Estimated by a model fitted to DFT

With ML-r2SCAN+rVV10, we obtain for CsAgO(110) [I4/m] on RbAu(100) [Pm$\bar{3}$m] a work of separation of 0.4 J/m^2.